Approximate values from a learned model.

| formula | symmetry | functional | plasma frequency [eV] |
|---|---|---|---|
| Y10Mn4Al9CoSi8 | R-3m | ML-r²SCAN | 1.72 |
| Sc6AlTe2 | P-62m, hexagonal | ML-r²SCAN | 1.85 |
| LaB2N2 | P4/mbm, tetragonal | ML-r²SCAN | 4.48 |
| NbCoMnPd | Pmmm, orthorhombic | ML-r²SCAN | 4.22 |
| ScZrInGa | P4mm, tetragonal | ML-r²SCAN | 4.09 |
| Cr5Ir6Al | Immm, orthorhombic | ML-r²SCAN | 3.07 |
| YNi2Au | P4/mmm, tetragonal | ML-r²SCAN | 2.90 |
| Au2Bi6Pt | C2/m, monoclinic | ML-r²SCAN | 4.61 |
| Ca2Y3MgInSn | P4mm | ML-r²SCAN | 2.32 |
| Sn6RuIr | P4/mmm, tetragonal | ML-r²SCAN | 3.98 |
| Li2Hf3Fe6PbC4 | Cm, monoclinic | ML-r²SCAN | 1.60 |
| ScIr2Sn2 | Pmmn | ML-r²SCAN | 3.84 |